According to ML-DFT (r2SCAN), Ta2VPt3 (Pmma) has a formation energy of -0.7 eV/atom.